Calculated results with some random noise added

- bixbyite Y₂O₃, Si(Y)-F(O) pair: approximate HSE06 (+3/+2) defect level below the bottom of the conduction band 5.33 eV
- BN (F-43m), P migration by the vacancy mechanism, zinc-blende, on N's site, paired with a vacancy of N, charge +1: approximate HSE06 3D migration barrier 7.36 eV
- 4H-SiC, Nᵢ-O(C) pair: approximate HSE06 (remark: O_C–N_i(+1) can rearrange into a lower defect; O_C–N_i(0) can rearrange into a lower defect; O_C–N_i can rearrange into a lower defect) (+1/0) defect level above the top of the valence band 2.07 eV
- alpha-Al₂O₃, C(O)-C(Al) pair: approximate HSE06 (remark: the host may rearrange around C_Al–C_O(+4); a level of C_Al–C_O may be missing) (+4/+3) defect level above the top of the valence band 1.5 eV